Pbca ZnSb(100)/Fm3̄m MgO(100) by ML-r²SCAN+rVV10 with HSE06 band edges → valence band discontinuity ΔEv (positive if higher in ZnSb) 1.40 eV
Fm-3m BaSe(100) on F-43m AgI(111)B by ML-r²SCAN+rVV10 with HSE06 band edges → valence band discontinuity ΔEv (positive if higher in BaSe) 0.11 eV
Pmc21 AlInN2(100) [wurtzite (11-20)] on Pm-3m RbMnF3(100) by ML-r²SCAN+rVV10 with HSE06 band edges → valence band discontinuity ΔEv (positive if higher in AlInN₂) 1.16 eV
Pnma Sb2S3(100) on Pmc21 AlInN2(010) [wurtzite (10-10)], fit 2 by ML-r²SCAN+rVV10 with HSE06 band edges → valence band discontinuity ΔEv (positive if higher in Sb₂S₃) 0.82 eV
Pmc2₁ ScAlN₂(110) [wurtzite (10-10)]/P2₁/c As₂Se₃(010) by ML-r²SCAN+rVV10 with HSE06 band edges → valence band discontinuity ΔEv (positive if higher in ScAlN₂) -0.82 eV
Fdd2 PdF₄(100)/Fm3̄m CaF₂(111) by ML-r²SCAN+rVV10 with HSE06 band edges → valence band discontinuity ΔEv (positive if higher in PdF₄) -0.24 eV
Pmn2₁ Cu₂ZnSiS₄(010)/Fm3̄m CaS(100) by ML-r²SCAN+rVV10 with HSE06 band edges → valence band discontinuity ΔEv (positive if higher in Cu₂ZnSiS₄) 0.40 eV
P42/mnm SnO2(110) on P212121 BaSiO3(001) by ML-r²SCAN+rVV10 with HSE06 band edges → valence band discontinuity ΔEv (positive if higher in SnO₂) 0.03 eV